{"compound": "amorphous Zn69W13Si13Ge5 oxide", "method": "ML-r²SCAN with HSE06's shift", "remark": "a learned potential made the glass; this method failed a lab check", "estimated Tauc band gap [eV]": 3.74}